Estimates, from a fitted model

For each compound: ML-estimated formation enthalpy [eV atom⁻¹]; ML-estimated Young's modulus [GPa]
Fe4Na14O13 = -1.7, 63
Sb3S4 = -0.29, 36.3
Al2Ta = -0.27, 224
Pb2Bi2O7 = -1.1, 140
Rh6Ta2Er3 = -0.74, 164
SnLiNO (P2_1/m) = -1.2, 157
DyYSiO5 = -3.7, 161
CuAg3Se2 = -0.17, 39.5
FeO7PTe = -1.8, 130
CoS0.801Te0.089 = -0.48, 145
Ga6Tb = -0.35, 92
Ti3Fe = -0.14, 131
Zn6Ba = -0.22, 93
GaNO3 = -1.0, 61
Sm3Ho (Pm-3m) = -0.04, 50
BSbO4 = -2.0, 153